The following values are all machine-learning estimates of the named functional's results, rather than calculations or measurements. Some random noise has been added.

Our ML-predicted HSE06 estimate of the neutral-pair binding energy (positive when the pair is more stable than its separate neutral parts) for the nearest-neighbour pair of substitutional Cu and Hf at an interstitial site in Si (Fd-3m) is 2.7 eV.
The ML-predicted HSE06 value of the defect-pair binding energy for C at an interstitial site and Sb on the Ge sublattice on neighbouring sites in Ge (Fd-3m) (remark: all defects neutral) is 0.9 eV.
Q: What is the ML-predicted HSE06 defect-pair binding energy (all species neutral, positive for attraction) for Si (Fd-3m) with O at an interstitial site sitting right next to interstitial Ti? A: about 0.3 eV.
For a complex of a single Zr interstitial and the Mn interstitial at nearest-neighbour separation in SiGe (F-43m), the neutral binding energy (referenced to the two isolated neutral defects, positive if pairing is favoured) expected from ML-predicted HSE06 is about 1.13 eV.
The ML-predicted HSE06 data give the pairing energy (isolated neutral defects minus neutral pair, positive if bound) for a defect pair in Si with the Ti_Si substitutional defect next to a single Nb atom replacing Si as 2.4 eV.
When the complex formed when the Mn interstitial joins a vacancy whose nearest neighbours include three Mg in Si is treated with ML-predicted HSE06, the trapping energy (energy released when the neutral cluster binds one more neutral interstitial) is 2.76 eV.
The ML-predicted HSE06 number for the vacancy-dopant cluster binding energy (amount by which the neutral cluster lies below all its isolated neutral parts) of the vacancy-centred CZn3V cluster in Si (Fd-3m) is about 5.34 eV.
The predicted interstitial trapping energy for interstitial Ag attached to a vacancy whose nearest neighbours include three As in Si (remark: all defects neutral), using ML-predicted HSE06, is 3.33 eV.
ML-predicted HSE06 predicts the pairing energy (isolated neutral defects minus neutral pair, positive if bound) for the Se-on-Ge substitution paired with In on the Si sublattice at nearest-neighbour distance in SiGe (F-43m) to be 2.3 eV.
With ML-predicted HSE06, the full dissociation energy (cost of separating the cluster into a vacancy and individual dopants, all neutral) for a vacant site bordered by one C and two P in substitutional positions in germanium is 3.2 eV.
Using ML-predicted HSE06, we find that the neutral complex binding energy for the Re-on-Si substitution and one B atom in an interstitial position in adjacent positions in the SiGe (F-43m) lattice is about 2.6 eV.
Applied to interstitial Pd added to the N4V complex in Ge, ML-predicted HSE06 gives the interstitial trapping energy (energy before capture minus energy after, neutral charge states throughout) as about 1.0 eV.
The entry for a single B interstitial trapped by a vacancy decorated with one Sb on adjacent substitutional sites in Si (Fd-3m) (remark: all defects neutral) records the ML-predicted HSE06 interstitial trapping energy as 6.67 eV.
